Machine-learning estimates, not calculations

wurtzite GaN, Be-on-Ga substitution paired with an interstitial Ga atom at nearest-neighbour distance by ML-estimated HSE06 (remark: shallow levels aren't counted) → +2/0 level relative to the VBM 2.94 eV
α-quartz SiO2, complex of a B_Si substitution and a Zn atom occupying a Si site by surrogate HSE06 → binding energy with pair and constituents neutral 1.55 eV
SiC (F-43m), Sn in interstitial configuration in the 0 charge state, 3C by ML-r2SCAN → kinetic barrier to long-range diffusion 1.8 eV
α-Al2O3, silver atom occupying an aluminum site next to a Si_O substitution by ML-HSE06 → equilibrium binding energy at the conduction band's bottom -0.5 eV
monoclinic HfO2 (P21/c), nearest-neighbor pair of interstitial Ni and a N atom occupying an O site by estimated HSE06 → fixed-charge binding energy for N_O(+1) + Ni_i(+2) → N_O–Ni_i(+3) 0.44 eV
diamond-cubic Ge (Fd-3m), first-neighbour pair formed by Te at a site normally held by Ge and an extra Ni atom between lattice sites by ML-predicted HSE06 (remark: shallow levels aren't counted) → energy of the +2/+1 transition above the valence band top 0.68 eV
h-BN (P63/mmc), nearest-neighbor pair of Si substituting for B and substitutional Lu on the B sublattice by surrogate HSE06 → Fermi-level-dependent binding energy at the valence band's top -0.31 eV
ZrO2 (P42/nmc), C on the O site paired with a O vacancy in the -2 charge state, tetragonal by estimated r2SCAN → migration barrier 2.58 eV